NiSn₄IrPd₁₂ (P1, No. 1) by ML-r2SCAN -> G 47.8 GPa
Dy2W2O7 (I41/a) by ML-r2SCAN+U and HSE06 -> static dielectric constant 24.6
Rh₇CrAl₈(321) surface (Pm3̄m, No. 221) by ML-r2SCAN -> surface formation energy 2.27 J/m^2
Ti₈Sn(010) surface (Cmcm, No. 63) by ML-RPBE -> Ead of C using RPBE -0.17 eV
K₄Nb₈CO₁₈(PO₄)₄ (P4̄m2, No. 115) by ML-r2SCAN -> mh* 8.0 m0
SrYF₅ (P2/c, No. 13) by ML-r2SCAN -> bulk modulus 85 GPa
Cs₂Pd₂Au(011̄2) surface (R3̄m, No. 166) by ML-r2SCAN -> work function 1.94 eV
TaRu₆In₅ (F222, No. 22) by ML-r2SCAN (remark: without LO-TO splitting) -> highest optical phonon frequency at Γ 246 cm-1
Pt₃Ca on top of a-Al₂O₃ by ML-r2SCAN (remark: a learned potential made the glass; this method failed a lab check) -> effective work function 3.94 eV
TiCe₂O₆ (Aea2, No. 41) by ML-HSE06 (remark: without LO-TO splitting) -> highest optical phonon frequency at Γ 756 cm-1
silver, dilute Pt dopant by ML-r2SCAN -> E_sol relative to the pure solute element -0.01 eV
amorphous Te70Ta30 oxide by ML-r2SCAN+rVV10 (remark: a learned potential made the glass) -> elastic modulus 58 GPa
MgPdGa4 (Cmcm) by ML-r2SCAN -> E_f -0.28 eV atom⁻¹
amorphous SiO₂/HfO₂ with a mixed-oxide dipole layer (50% Ga, 50% Rb) by ML-r2SCAN (remark: a learned potential made the glass; this method failed a lab check; the HfO2 is largely crystalline) -> gate threshold voltage shift -1.015 V
VSn₂/4H-SiC(0001) Schottky junction by ML-r2SCAN with HSE06 band edges (remark: this method failed a lab check) -> barrier height ΦBn 1.03 eV
LaIr2 (Fd-3m), (311) surface by ML-r2SCAN -> work function 3.47 eV
Y2Ta4In2SiSe9 (P63/mmc) by ML-r2SCAN, from the Fermi surface -> average Drude plasma frequency 1.86 eV
P₂O₅(100) grown on orthorhombic SrZrO₃(010), lattice match 2 by ML-r2SCAN+rVV10 with HSE06 band edges -> valence band offset (P₂O₅ relative to SrZrO₃) -4.67 eV
SbCI (C2/m) by ML-optB86b-vdW -> predicted electronic band gap 0.04 eV
melt-quenched amorphous Hf₂₂.₃P₁₀Sr₆.₂O₃₃.₂N₂₈.₃ by ML-r2SCAN (remark: a learned potential made the glass) -> dielectric constant κ (static) 16.4
copper germanide (Pm3̄m, No. 221), interstitial Cu diffusion, ion charge: 1, path: the easiest by ML-HSE06 on a learned potential's paths -> Em 0.06 eV
Pt2Si (Pnma) by ML-r2SCAN -> electrical resistivity at 300 K 19.6 μΩ·cm
Ba6Ac2Ga3Bi7 (Cmcm) by ML-r2SCAN+rVV10 -> G 19.9 GPa
melt-quenched amorphous Si₃₆La₁.₁O₄₁.₅N₂₁.₄ by ML-HSE06 (remark: a learned potential made the glass) -> predicted band gap including tail states 4.49 eV